{"compound": "RbAsSeS", "space_group": "P-1, #2", "method": "ML-r2SCAN with spin–orbit coupling", "spin-splitting parameter α of the conduction band [eV Å]": 0.0000}